These calculated values have been blurred a little, so none is exact

monoclinic HfO2, Sr at a site normally held by Hf and W substituting for Hf side by side; approximate HSE06; transition level for -1/-2 relative to the VBM: 3.97 eV